Estimated by a model fitted to DFT

Formula  System  Theory  Result
wurtzite GaN  Ag on Ga's site next to Sr on Ga's site  surrogate HSE06  energy released by the reaction Ag_Ga(0) + Sr_Ga(+1) → Ag_Ga–Sr_Ga(+1) 0.7 eV
CdTe  Cd-site B with an adjacent Cd vacancy with charge -1, zinc-blende  surrogate HSE06  migration enthalpy 2.17 eV